Approximate values from a learned model for known or invented materials (not first-principles results):

Q: What does ML-r²SCAN give for BaLa₁₀Al₄B₆Pd₂ (Pmm2)?
A: The single-crystal elastic constant C33 is 79 GPa.

Task: estimate the ML-r²SCAN result for RhTi₆S₁₂ (C2/m).
Answer: colour parameter L* 66.8

Task: estimate the ML-r2SCAN+U result for Ag₂CuSbO₆ (P2₁/c).
Answer: single-crystal elastic constant C11 197 GPa

Task: estimate the ML-r²SCAN result for BaMg₈Sc₂Pt₂Rh (P1).
Answer: reflectance at 450 nm 53.4 %

Task: estimate the ML-r²SCAN result for AlZnGaTe₂S₂ (Cmc2₁).
Answer: F_vib(50 K) 34.4 meV atom⁻¹

Q: What does ML-r²SCAN give for Ca2Mg4SnGe3 (P-4m2)?
A: The absorption cross section per unit volume of a small sphere in water from 700 to 1350 nm is 8.33 μm²/μm³.

Task: estimate the ML-r²SCAN result for V4Fe5Cu (P4/mmm).
Answer: spin polarization P at the Fermi energy -13 %

Q: What does ML-r2SCAN and HSE06 give for Ni3Sb2O8 (P-1)?
A: The refractive index is 2.04.

Q: What does ML-r2SCAN+U and HSE06 give for InTiO3 (P63/mcm)?
A: The refractive index is 2.20.

Task: estimate the ML-r²SCAN result for La₂Pt₄AuAs₃ (P4̄m2).
Answer: ε″ (interband, 0.5 eV) 48

Task: estimate the ML-HSE result for InTiNbO6 (P1).
Answer: estimated smallest direct gap including spin–orbit coupling (SOC) 4.49 eV

Q: What does ML-r²SCAN give for La₃Fe₂O₇ (I4/mmm)?
A: The width of the hyperbolic frequency range is 0.621 eV.

Task: estimate the ML-r²SCAN result for AlSi₃C₃N (R3m).
Answer: absolute value of the hydrostatic piezoelectric modulus dh 0.09 pC/N

Q: What does ML-r2SCAN+U give for BiMnO(PO₄) (P1̄)?
A: The energy offset of the next same-spin conduction band is 0.12 eV.

Task: estimate the ML-r2SCAN+U result for Ni₇Ga₂O₁₀ (P1).
Answer: μ0M 0.004 T

Task: estimate the ML-r²SCAN result for Sr₃Mo₂O₉ (R3̄c).
Answer: estimated smallest direct gap including spin–orbit coupling (SOC) 3.12 eV